ML estimates for real and hypothetical materials.

[ML-r2SCAN+rVV10] Y5Sb2Te2 (Cmce): imaginary dielectric function ε_2 (interband only) at 0.75 eV = 31.4
[ML-DFT (r2SCAN)] ZrNi₆Zn (P4/mmm, no. 123): imaginary dielectric function ε_2 (interband only) at 0.75 eV = 42.4
[ML-DFT (r2SCAN)] Y₄Ni₃Pd (Pmm2, no. 25): imaginary dielectric function ε_2 (interband only) at 0.75 eV = 34.9
[ML-DFT (r2SCAN)] Zr4AgPd7Pt (P312): imaginary dielectric function ε_2 (interband only) at 0.75 eV = 26.8
[ML-DFT (r2SCAN)] Zn₅FePt₄ (P4/mmm, no. 123): imaginary dielectric function ε_2 (interband only) at 0.75 eV = 46.0
[ML-DFT (r2SCAN)] Ac₃Y₆Zn₂₂Fe₆Si₃ (Amm2, no. 38): imaginary dielectric function ε_2 (interband only) at 0.75 eV = 52
[ML-DFT (r2SCAN)] Hf3Ti4VN8 (R-3m): imaginary dielectric function ε_2 (interband only) at 0.75 eV = 50.9
[ML-DFT (r2SCAN)] Sc8C3OS4 (R-3m): imaginary dielectric function ε_2 (interband only) at 0.75 eV = 1.23
[ML-DFT (r2SCAN)] Sr8MgPt2 (C2/m): imaginary dielectric function ε_2 (interband only) at 0.75 eV = 40.0
[ML-DFT (r2SCAN)] Ta₃CoAs₆Rh₂ (P3, no. 143): imaginary dielectric function ε_2 (interband only) at 0.75 eV = 35.2
[ML-DFT (r2SCAN)] V₅Cr₂Ga₁₈As₃Pd₂ (Amm2, no. 38): imaginary dielectric function ε_2 (interband only) at 0.75 eV = 33.2
[ML-DFT (r2SCAN)] Ba₂InGa₃ (Cm, no. 8): imaginary dielectric function ε_2 (interband only) at 0.75 eV = 23.0
[ML-DFT (r2SCAN)] Ni13C3 (R3m): imaginary dielectric function ε_2 (interband only) at 0.75 eV = 68
[ML-DFT (r2SCAN)] ScMg₃Cu₈ (R3m, no. 160): imaginary dielectric function ε_2 (interband only) at 0.75 eV = 65
[ML-r2SCAN+rVV10] La₄ZrSn₅ (I4, no. 79): imaginary dielectric function ε_2 (interband only) at 0.75 eV = 32.6
[ML-r2SCAN+rVV10] NbPdS₃ (Pm, no. 6): imaginary dielectric function ε_2 (interband only) at 0.75 eV = 12.9
[ML-DFT (r2SCAN)] Nb₁₂PdAl₃ (Pmmm, no. 47): imaginary dielectric function ε_2 (interband only) at 0.75 eV = 76
[ML-DFT (r2SCAN)] Tb3YCu12Au8 (I-4m2): imaginary dielectric function ε_2 (interband only) at 0.75 eV = 67
[ML-DFT (r2SCAN)] BaPt₃Zn (P6₃/mmc, no. 194): imaginary dielectric function ε_2 (interband only) at 0.75 eV = 26.3
[ML-DFT (r2SCAN)] HfTiIn₄Al₂ (P4/mmm, no. 123): imaginary dielectric function ε_2 (interband only) at 0.75 eV = 39.3
[ML-DFT (r2SCAN)] Zr₂₀GaB₈Au₃ (I4/mcm, no. 140): imaginary dielectric function ε_2 (interband only) at 0.75 eV = 58
[ML-DFT (r2SCAN)] BaCuAu2 (Cmcm): imaginary dielectric function ε_2 (interband only) at 0.75 eV = 34.8
[ML-DFT (r2SCAN)] ZnBiAl5 (P4/mmm): imaginary dielectric function ε_2 (interband only) at 0.75 eV = 92
[ML-DFT (r2SCAN)] NiCo₈ (I4/mmm, no. 139): imaginary dielectric function ε_2 (interband only) at 0.75 eV = 42.6